crystal & space group & theory & shear modulus [GPa] \\
\hline
BiGa2Al3La4O15 & P2_1/c, #14 & ML-DFT-r2SCAN & 82 \\
HfAgSe2 & Fd-3m, #227 & ML-DFT-r2SCAN & 20.7 \\
CaAl8IrAu16 & Cm & ML-DFT-r2SCAN & 33.9 \\
TaPaO5 & C2/c, #15 & ML-DFT-r2SCAN & 81 \\
PbPdB2O6 & R-3, #148 & ML-DFT-r2SCAN & 49.0 \\
Zr6Hf12Rb2K4O39 & P-1, #2 & ML-DFT-r2SCAN & 37.4 \\
InTiY2N & P4/mmm, #123 & ML-DFT-r2SCAN & 70 \\
GaYO3 & R3c, #161 & ML-DFT-r2SCAN & 69 \\
Ba7Cl4O & Pm-3m & ML-DFT-r2SCAN & 13.1 \\
InNiY2 & R-3m, #166 & ML-DFT-r2SCAN & 26.3 \\
GaLi & Pm-3m, #221 & ML-r2SCAN+rVV10 & 31.5 \\
InY3P2Se2 & P6_3/mmc, #194 & ML-DFT-r2SCAN & 36.5 \\